Surrogate-model predictions

We ran ML-estimated HSE06 on a complex of B on the Hf sublattice and the Li_i defect at nearest-neighbour separation in monoclinic HfO2 (P21/c) and found that its binding energy (positive if they attract) (Fermi level at mid-gap) is 1.53 eV.
We ran ML-HSE06 on an extra Cl atom between lattice sites as a nearest neighbour of substitutional Au on the Si site in silicon and found that its binding energy (positive if they attract) (Au_Si(-1) + Cl_i(+1) → Au_Si–Cl_i(0)) is 1.25 eV.
We ran ML-predicted HSE06 hybrid DFT on a Sn atom occupying a Si lattice site next to a vanadium interstitial defect in 4H-silicon carbide and found that its association energy (Sn_Si× + vanadium_i• -> (Sn_Si–vanadium_i)•, > 0 is attractive) is 0.21 eV.
We ran ML-HSE06 on the Ge_Si-P_Si pair in α-quartz SiO2 (P3221) and found that its pair binding energy (Ge_Si(0) + P_Si(-1) → Ge_Si–P_Si(-1)) is 1.11 eV.